Surrogate-model predictions

estimated r2SCAN+rVV10 gives fcc Pt (100)/orthorhombic Ag<sub>2</sub>SO<sub>4</sub> (011) (remark: this method failed a lab check: work of separation) an interfacial work of separation of 1.28 J m-2.